ML-r2SCAN meta-GGA predicts that Ga3CoP4 (space group Pm) has an E_coh of 3.8 eV/atom.

ML-r2SCAN meta-GGA gives LiCu3S3 (space group R3m) an E_coh of 3.7 eV/atom.

ML-r2SCAN+rVV10 gives SrLaAgS3 (space group C2/m) an E_coh of 5.0 eV/atom.

ML-r2SCAN+rVV10 gives rhombohedral B33Fe3H33MoO3P3 (space group R3, #146) an E_coh of 4.6 eV/atom.

ML-r2SCAN meta-GGA predicts that La2CoAg (space group P4/nmm) has an E_coh of 3.9 eV/atom.

ML-r2SCAN meta-GGA predicts that tetragonal AsSn2Ti5 (space group I4/mcm, #140) has an E_coh of 4.6 eV/atom.

ML-r2SCAN meta-GGA gives monoclinic CuRh6Zn (space group C2/m, #12) an E_coh of 4.8 eV/atom.

ML-r2SCAN meta-GGA gives orthorhombic BiFeRh2 (space group Pmmn, #59) an E_coh of 4.5 eV/atom.

ML-r2SCAN+rVV10 gives SNb4V2SiO20 (space group Pm) an E_coh of 6.2 eV/atom.

ML-r2SCAN meta-GGA gives orthorhombic ZrAs2 (zirconium diarsenide) (space group Pnma, #62) an E_coh of 4.8 eV/atom.

ML-r2SCAN+rVV10 predicts that monoclinic Ba3Ga6Ge4 (space group P2_1/m, #11) has an E_coh of 3.7 eV/atom.

ML-r2SCAN+rVV10 predicts that monoclinic AlAsSe4 (space group Cm, #8) has an E_coh of 3.3 eV/atom.